Rough figures, taken from calculations and perturbed at random

With approximate r2SCAN, we obtain for diffusing Mn interstitials in the 0 charge state in HfSiO4 (zircon-type, unpaired electrons: 3) a migration barrier (along [0 0 1]) of 0.59 eV.

With approximate HSE06, we obtain for vacancy-mediated fluorine diffusion in MgO in Fm-3m (rock-salt, on O's site, paired with a vacancy of O, charge +3) (remark: The guest and the vacancy have formal charges of one sign, so they may repel, and be kept together only by the definition) a diffusion barrier (in all three dimensions) of 1.31 eV.